# Estimates from a network trained on simulations for possibly hypothetical materials

When BaCuAg4F8 (space group P-1) is calculated with ML-HSE06, the predicted band gap is 3.04 eV.
When MoLi2O4 (space group Fddd) is calculated with an ML model of an optimally tuned hybrid with spin-orbit coupling, the predicted band gap is 7.18 eV.
When CeLiRbO3 (space group Cmcm) is calculated with ML-HSE06, the predicted band gap is 4.24 eV.
When AgSc(SO4)2 (space group R-3) is calculated with ML-HSE06, the predicted band gap is 5.88 eV.
We ran ML-HSE06 on ThK3Cl7 (space group Cm) and found that its predicted band gap is 6.15 eV.
We ran ML-HSE06 on Mg4ZnS5 (space group I-4m2) and found that its predicted band gap is 4.10 eV.
When K4Hf5O12 (space group P-3m1) is calculated with ML-HSE06, the predicted band gap is 4.80 eV.
We ran ML-HSE06 on NH4BeI3 (space group Pnma) and found that its predicted band gap is 4.26 eV.
When Sr4MnNiGe2O10 (space group C2/c) is calculated with ML-HSE06, the predicted band gap is 3.23 eV.
When KCaYWO6 (space group P42/mmc) is calculated with ML-HSE06, the predicted band gap is 3.85 eV.
When TaS3 (space group P-1) is calculated with ML-DD-RSH-CAM with spin-orbit coupling, the predicted band gap is 0.97 eV.
When Ti2InLaSb2O12 (space group P312) is calculated with ML-HSE06, the predicted band gap is 4.51 eV.